Machine-learning estimates, not calculations

1. zinc-blende GaSb in F-43m, nearest-neighbor pair of a Cl_i interstitial and a Ga vacancy: estimated HSE06 (remark: shallow levels aren't counted) depth of the -1/-2 level below the CBM 0.32 eV
2. HfZrO4 in Pc, one As atom in place of a host O atom and the Ca_Hf substitutional defect side by side, an ordered alloy: surrogate HSE06 fixed-charge binding energy for As_O(+5) + Ca_Hf(0) → As_O–Ca_Hf(+5) 3.1 eV
3. β-Si3N4, V_N-V_N complex: ML-HSE06 binding energy at E_F = the valence band's top -2.07 eV
4. monoclinic HfO2 in P21/c, interstitial Be atom as a nearest neighbour of the V_O defect: surrogate HSE06 (remark: shallow levels aren't counted) ε(+2/0) − E_V 4.48 eV
5. 2H-AlN, iron in place of one aluminum atom next to tin substituting for aluminum: estimated HSE06 pair binding energy for a Fermi level at mid-gap 0.05 eV
6. ZrSiO4 in I41/amd, I on the O site paired with P in place of one Si atom: ML-predicted HSE06 equilibrium binding energy at the valence band's top -1.01 eV
7. monoclinic ZrO2, Sr_Zr-V_Zr pair: ML-HSE06 (remark: shallow levels aren't counted) transition level above valence band (-2/-4) 2.2 eV
8. rutile GeO2 in P42/mnm, Y-on-Ge substitution in the first coordination shell of Ni at an interstitial site: ML-HSE06 (remark: shallow levels aren't counted) 0/-1 thermodynamic level (from VBM) 3.41 eV